Estimates for ideal, clean interfaces

P4₁32 Nb₃Al₂C(100)/P2₁/c TaON(100) interface by ML-estimated r2SCAN+rVV10 (remark: this method failed a lab check: work of separation) -> W_sep 2.5 J m⁻²
I4/m Hf₅Te₄(110)/Pna2₁ ZnGeN₂(010) interface by ML-estimated r2SCAN+rVV10 (remark: this method failed a lab check: work of separation) -> W_sep 1.7 J m⁻²
P3̄m1 HfS₂(0001)/Pmn2₁ Ag₃PS₄(010) interface by ML-estimated r2SCAN+rVV10 -> W_sep 0.3 J m⁻²
Fm3̄m Cu(110)/Fd3̄m LaNi₂(100) interface by ML-estimated r2SCAN+rVV10 -> W_sep 3.1 J m⁻²
P-31m Ta2N(10-10) on R-3m Sr2NI(10-14) by ML-estimated r2SCAN+rVV10 (remark: this method failed a lab check: work of separation) -> W_sep 1.5 J m⁻²
P6̄m2 MoP(101̄0)/Pm3̄m YMg(110) interface by ML-estimated r2SCAN+rVV10 -> W_sep 3.4 J m⁻²
La(111) on MgSiN2(100) (β-NaFeO2 structure) by ML-estimated r2SCAN+rVV10 (remark: this method failed its lab check) -> W_sep 2.3 J m⁻²
Fm-3m PbSe(111) on P63mc CdSe(0001)A by ML-estimated r2SCAN+rVV10 -> W_sep 0.6 J m⁻²
P4mm PbTiO₃(100)/R3̄m TlErS₂(0001) interface by ML-estimated r2SCAN+rVV10 -> W_sep 0.3 J m⁻²
Pnma BeAl₂O₄(100)/F4̄3m GaP(100) interface by ML-estimated r2SCAN+rVV10 -> W_sep 1.9 J m⁻²
P-6m2 WC(10-11) on Im-3m Na(111) by ML-estimated r2SCAN+rVV10 -> W_sep 1.3 J m⁻²
I4/mmm VNi₃(112)/Pbcn MgNb₂O₆(100) interface by ML-estimated r2SCAN+rVV10 (remark: this method failed a lab check: work of separation) -> W_sep 1.2 J m⁻²
P6/mmm YCu₅(0001)/R3̄m Ba₃P₂O₈(0001) interface by ML-estimated r2SCAN+rVV10 (remark: this method failed a lab check: work of separation) -> W_sep 0.7 J m⁻²
Fd3̄m LiGa(111)/P6₃/mmc Dy(101̄0) interface by ML-estimated r2SCAN+rVV10 -> W_sep 1.7 J m⁻²
P63/mmc MnBi(10-10) on R-3m KBiS2(10-14) by ML-estimated r2SCAN+rVV10 (remark: this method failed a lab check: work of separation) -> W_sep 0.4 J m⁻²
P4mm PbTiO₃(100)/Pnma LaScO₃(100) interface by ML-estimated r2SCAN+rVV10 -> W_sep 1.8 J m⁻²
Fm-3m HfN(100) on I-42d CuInSe2(110) by ML-estimated r2SCAN+rVV10 (remark: this method failed a lab check: work of separation) -> W_sep 1.4 J m⁻²
Cmcm ZrSi₂(010)/P4₃2₁2 ZnP₂(001) interface by ML-estimated r2SCAN+rVV10 (remark: this method failed a lab check: work of separation) -> W_sep 2 J m⁻²
Fd3̄m ScNi₂(111)/P3̄m1 MgO₂H₂(0001) interface by ML-estimated r2SCAN+rVV10 (remark: this method failed a lab check: work of separation) -> W_sep 1.4 J m⁻²
P6/mmm LaCu₂(0001)/P6₃mc ZnO(0001)A interface by ML-estimated r2SCAN+rVV10 (remark: this method failed a lab check: work of separation) -> W_sep 3.4 J m⁻²
Fm3̄m PbF₂(110)/P3₁21 GeO₂(101̄1) interface by ML-estimated r2SCAN+rVV10 -> W_sep 0.8 J m⁻²
I4₁md TaAs(001)/Fm3̄m LiH(100) interface by ML-estimated r2SCAN+rVV10 (remark: this method failed a lab check: work of separation) -> W_sep 0.3 J m⁻²
Pm3̄m HoRh(110)/Fm3̄m Rh₂P(111) interface by ML-estimated r2SCAN+rVV10 -> W_sep 3.1 J m⁻²
P3̄m1 BaMg₂Bi₂(101̄1)/P3̄m1 Tm₂O₂S(011̄1) interface by ML-estimated r2SCAN+rVV10 -> W_sep 0.7 J m⁻²
I4/mmm WSi2(001) on Fm-3m ErSb(100) by ML-estimated r2SCAN+rVV10 -> W_sep 1.7 J m⁻²
R3̄c IrF₃(0001)/R3̄ MgPdF₆(0001) interface by ML-estimated r2SCAN+rVV10 -> W_sep 2.4 J m⁻²
Ni(001) on Si-ended W5Si3(110) (W5Si3 structure) by ML-estimated r2SCAN+rVV10 (remark: this method has passed no lab check, and failed one on pairs that react) -> W_sep 4.5 J m⁻²
Pnma ZrPtGe(100)/Pa3̄ RuS₂(100) interface by ML-estimated r2SCAN+rVV10 (remark: this method failed a lab check: work of separation) -> W_sep 3.2 J m⁻²
P63mc MoN(10-11) on Fm-3m Xe(111) by ML-estimated r2SCAN+rVV10 (remark: this method failed a lab check: work of separation) -> W_sep 0.4 J m⁻²
Cmcm ZrSi(001)/F4̄3m ScPdSb(110) interface by ML-estimated r2SCAN+rVV10 (remark: this method failed a lab check: work of separation) -> W_sep 2 J m⁻²
Pm3̄m ScPt₃(111)/P6₃/mmc Dy(0001) interface by ML-estimated r2SCAN+rVV10 -> W_sep 3.8 J m⁻²
P6₃/mmc Cr₂AlC(101̄0)/Fm3̄m TiN(100) interface by ML-estimated r2SCAN+rVV10 -> W_sep 1.3 J m⁻²